Surrogate-model predictions

Within ML-predicted hybrid DFT (HSE06), the Zn–Cu complex (Zn_Si–Cuᵢ) in quartz (silica) [P3₂21] is found to have a binding energy (positive if they attract) (Zn_Si(-1) + Cu_i(+1) → Zn_Si–Cu_i(0)) of 2.71 eV.